All values below are estimates from a machine-learned model of what the named method would give, not calculations or measurements. Some random noise has been added.

For Ag(001) on IrO$_2$(100) (rutile type) with C at a dose of 2.4e14 cm^-2 between them (remark: not checked against measurements), the relaxed work of adhesion at the ML-predicted r2SCAN level of theory is 0.7 J m⁻².
ML-predicted HSE06 trapping energy (energy released when the neutral cluster binds one more neutral interstitial) for interstitial C held at a vacancy decorated with four Sb on adjacent substitutional sites in diamond cubic Si (Fd-3m): 1.3 eV.
What does ML-predicted r2SCAN give for the relaxed separation work of the RuAl(110)/Re-terminated ReB$_2$(0001) (rhenium diboride type) interface after the addition of Cr at a dose of 1.2e15 cm^-2 (remark: not checked against measurements)? 4.6 J m⁻².
Going by ML-predicted HSE06, the total complex binding energy (summed formation energies of the neutral constituents minus that of the neutral cluster) for a cluster of one Bi and one C substituted next to a vacancy in germanium should be about 2.2 eV.
At the ML-predicted r2SCAN level, the bulk-to-interface transfer energy (dopant energy at the best interface site minus that in the semiconductor) for the F_i defect at the interface of Si(001) with an overlayer of Cr (remark: an idealized interface) is -1.7 eV.
The entry for a single Ag interstitial at the plane of contact between NbAl$_3$ and Si(001) (remark: an idealized interface) records the ML-predicted r2SCAN dopant segregation energy (positive if the dopant prefers the semiconductor interior to every interface site) as -0.7 eV.
ML-predicted HSE06 | interstitial B held at a vacancy with three Al on neighbouring lattice sites in diamond cubic Si (Fd-3m) | sequential binding energy (energy with which the preformed neutral cluster holds one further neutral interstitial) | about 4.5 eV
For a system consisting of the NiAl(110)/TiC(110) (rock salt type) junction incorporating 5.0 H atoms per square nanometre (remark: this method has passed no lab check, and failed one on pairs that react), the ML-predicted r2SCAN+rVV10 work of separation (relaxed separated slabs minus the joined interface, per unit area, with the impurity on its preferred side) is 2.6 J m⁻².
Using ML-predicted HSE06, we find that the trapping energy (energy released when the neutral cluster binds one more neutral interstitial) for one B atom in an interstitial position bound to a vacancy with one Bi on neighbouring lattice sites in diamond cubic Si (Fd-3m) is 5.9 eV.
Property: segregation energy (final minus initial energy as the dopant leaves the semiconductor interior for the best interface site); system: substitutional Bi on the Si site at the Si(001) face beneath a layer of Mg (remark: an idealized interface); ML-predicted r2SCAN value: -1.31 eV.
The ML-predicted HSE06 result for the binding energy (positive if they attract) (between neutral defects) of a P–Ta defect pair (P(Si)–Ta(i)) in sinoite (disilicon dinitride oxide) is 3.7 eV.
